Surrogate-model predictions:

When amorphous LaO₁.₀₉N₀.₂₇/GaN is calculated with ML-r²SCAN with hybrid band edges (remark: a learned potential made the glass; this method failed a lab check), the CBO (La₁O₁.₀₉N₀.₂₇ minus GaN) is 0.78 eV.
When AsBeLi (F4̄3m) is calculated with ML-r²SCAN+rVV10, the lattice contribution to the thermal conductivity at 300 K (directional average, single isotope per element, r2SCAN + BTE) is 21.6 W/m-K.
When Li₂S₃Sn (C2/c) is calculated with ML-r²SCAN+rVV10, the conduction-band effective mass is 0.67 mₑ.
When Li₅Ni₆Zr₃ (Pmmn) is calculated with ML-r²SCAN, the formation energy from the elements is -0.20 eV atom⁻¹.
When amorphous Sr43Al34Ti15Hf8 oxide is calculated with ML-r²SCAN (remark: a learned potential made the glass), the static dielectric constant ε_0 is 12.3.
When Cu(111) on SiO2(0001) (quartz structure) is calculated with ML-r²SCAN+rVV10 with HSE06 band edges, the n-type SBH is 2.65 eV.
We ran ML-r²SCAN+rVV10 on the MgWO₄(010)–CuAu(101) interface (remark: this method failed a lab check) and found that its separation work is 0.59 J/m².
We ran ML-r²SCAN on the (111̄) B₂In₂Se₇ surface (C2/c) and found that its ionization potential is 5.58 eV.
When Sn₃Tc on top of amorphous ZrO₂ is calculated with ML-r²SCAN (remark: a learned potential made the glass), the unrelaxed work of separation is 0.42 J/m².
We ran ML-r²SCAN+rVV10 with HSE06 band edges on the Si-terminated La₂SiO₅(010)–Ca(111) interface and found that its n-type SBH is 1.08 eV.
When two-layer ZrTe₅ is calculated with ML-r²SCAN+rVV10 (remark: this method failed a lab check), the work of adhesion (W_ad) is 0.270 J/m².
When zirconium incorporated on the lutetium sublattice (Zr_Lu) in Lu₂O₅Si (C2/c) (in the growth that favours it most) is calculated with ML-r²SCAN with HSE06 band edges (remark: further charges may be stable), the formation energy with the Fermi level at midgap is -0.83 eV.
When the (111) CrMn₅Ti₄V₁₁ surface (P2) is calculated with ML-r²SCAN, the vacuum work function is 3.89 eV.
We ran an ML model of a dielectric-dependent hybrid + SOC on a Sr₀.₅Pb₀.₅SnO₃/Ba₀.₅Ca₀.₅Sn₀.₇₅Ti₀.₂₅O₃ heterostructure, (001) orientation, at the in-plane lattice constant of BiAl₀.₂₅Sc₀.₇₅O₃ (remark: this method failed a lab check) and found that its valence-band edge of Sr₀.₅Pb₀.₅SnO₃ above that of Ba₀.₅Ca₀.₅Sn₀.₇₅Ti₀.₂₅O₃ is 1.09 eV.
We ran ML-r²SCAN on the (001) CoCu₂LaNi₃Pt₂ surface (Cmmm) and found that its E_surf is 1.83 J/m².
We ran ML-r²SCAN with HSE06 band edges on Ge(110) covered by RhSn (remark: this method failed a lab check) and found that its n-type SBH is 0.62 eV.
We ran ML-r²SCAN+rVV10 with HSE06 band edges on monolayer GeSe/Bi(0001) (remark: this method failed a lab check) and found that its n-type SBH is 0.96 eV.
We ran ML-r²SCAN with HSE06's shift on Ga₄₁Ge₁₈As₅Se₃₆ glass (at.%) (remark: a learned potential made the glass; this method failed a lab check) and found that its estimated Tauc gap is 1.04 eV.
We ran ML-r²SCAN+rVV10 with HSE06 band edges on the Pm3̄m LaMg(110)/C2/c SrGeO₃(101̄) contact (remark: this method failed a lab check) and found that its n-type SBH is 0.35 eV.
When Ag₇Cu₂Se₅ (Cm) is calculated with ML-r²SCAN, the intraband plasma frequency is 2.06 eV.
We ran ML-r²SCAN+rVV10 on the Pbcn W₂C(010)/Pnma NiGe(001) interface (remark: this method failed a lab check) and found that its ideal work of separation (W_sep) is 3.66 J/m².
When DyO₅Sr₄ (I4/m) is calculated with ML-r²SCAN+rVV10, the B_0 is 110 GPa.
When Na2Cu3O4 (C2/c) is calculated with ML-r²SCAN, the static relative permittivity is 9.3.
We ran ML-r²SCAN on Cd₂SeTe(001) covered by Ir₂Si and found that its interface energy E_int is 1.19 J/m².